Output of a DFT surrogate for real and hypothetical materials (not calculations).

* NiNb2W2O10 (P-1): ML-hybrid DFT (HSE06) predicted bandgap energy 0.8 eV
* tetragonal Cd3SiO5 (P4/nmm, No. 129), C on the O site: ML-r²SCAN with HSE06 band edges (remark: further charges may be stable) (0/-1) defect level above the top of the valence band 2.2 eV
* tetragonal Co3Ag2 (P4/nmm, No. 129), (001) facet: ML-DFT (r2SCAN) work function Φ 4.2 eV
* amorphous AlCaBOxNy (Al:Ca:B = 77:13:10, O:N = 93:7): ML-r²SCAN+rVV10 (remark: a learned potential made the glass) modulus of elasticity 127 GPa